Estimates, from a fitted model

Subject: LuGe2AuRh4 [R-3m] ML-estimated lattice constant c
Hi, the value is 13.84 Å.